Estimated by a model fitted to DFT

HoMg(110) on top of Gd2BiO2(103)
functional: ML-predicted r²SCAN+rVV10
interface separation energy: 1.88 J m⁻²

P4/nmm BaZrN2(001) on Fm-3m CdO(100)
functional: ML-predicted r²SCAN+rVV10
interface separation energy: 0.97 J m⁻²

P63/mmc Ti2GaN(0001) on P42/n Zr3Si(100)
functional: ML-predicted r²SCAN+rVV10
interface separation energy: 3.6 J m⁻²

ZrAl3(001) on top of Cu2ZnSnSe4(001)
functional: ML-predicted r²SCAN+rVV10
remark: this method failed a lab check: work of separation
interface separation energy: 1.87 J m⁻²